Machine-learning estimates, not calculations

## 4H-SiC, arsenic–sulfur defect pair (As_Si–S_C)
surrogate DFT-HSE06 results
remark: shallow levels aren't counted
transition level above valence band (+2/+1): 1.52 eV

## hafnon (HfSiO4), cadmium–nitrogen defect pair (Cd_Si–N_O)
ML-DFT-HSE06 results
remark: shallow levels aren't counted
transition level above valence band (+5/+4): 0.03 eV

## hexagonal GaN, vacancy–sodium defect pair (V_N–Na_i)
ML-estimated DFT-HSE06 results
remark: shallow levels aren't counted
transition level above valence band (+2/+1): 2.4 eV

## zinc-blende ZnS (space group F-43m), Ag on Zn's site next to interstitial Li
surrogate DFT-HSE06 results
remark: shallow levels aren't counted
transition level above valence band (+1/0): 0.15 eV

## cubic Y2O3 (space group Ia-3), Ag on Y's site next to B on Y's site
estimated DFT-HSE06 results
remark: shallow levels aren't counted
transition level above valence band (+1/0): 1.03 eV

## ZnTe (space group F-43m), vacancy of Zn next to a vacancy of Zn
ML-DFT-HSE06 results
remark: shallow levels aren't counted
transition level above valence band (-2/-3): 1.07 eV

## monoclinic ZrO2, pair made of calcium substituting for zirconium and a vanadium interstitial
surrogate DFT-HSE06 results
remark: shallow levels aren't counted
transition level above valence band (-1/-2): 4.48 eV

## cubic In2O3, antimony–nitrogen defect pair (Sb_In–N_i)
estimated DFT-HSE06 results
remark: shallow levels aren't counted
transition level above valence band (+2/+1): 1.19 eV

## zinc-blende AlAs (space group F-43m, #216), pair made of manganese substituting for aluminum and a vanadium interstitial
ML-estimated DFT-HSE06 results
remark: shallow levels aren't counted
transition level above valence band (+1/0): 0.97 eV

## Cu2O (space group Pn-3m, #224), iodine–vacancy defect pair (I_O–V_Cu)
ML-estimated DFT-HSE06 results
remark: shallow levels aren't counted
transition level above valence band (0/-1): 2.02 eV

## alpha-Al2O3, beryllium–lithium defect pair (Be_i–Li_i)
ML-DFT-HSE06 results
remark: shallow levels aren't counted
transition level above valence band (+1/-1): 7.5 eV

## B4 ZnO, B replacing Zn paired with F in an interstitial position
ML-estimated DFT-HSE06 results
remark: shallow levels aren't counted
transition level above valence band (+1/0): 0.4 eV

## beta-Si3N4, tin–vacancy defect pair (Sn_Si–V_N)
ML-estimated DFT-HSE06 results
remark: shallow levels aren't counted
transition level above valence band (+1/0): 2.56 eV

## monoclinic HfO2, sodium–sodium defect pair (Na_Hf–Na_Hf)
surrogate DFT-HSE06 results
remark: shallow levels aren't counted
transition level above valence band (-2/-4): 1.99 eV

## rutile TiO2 (space group P42/mnm, #136), chromium–copper defect pair (Cr_i–Cu_i)
ML-estimated DFT-HSE06 results
remark: shallow levels aren't counted
transition level above valence band (+6/+5): 0.12 eV

## hexagonal La2O3 (space group P-3m1, #164), hydrogen–manganese defect pair (H_i–Mn_i)
ML-estimated DFT-HSE06 results
remark: shallow levels aren't counted
transition level above valence band (0/-1): 3.84 eV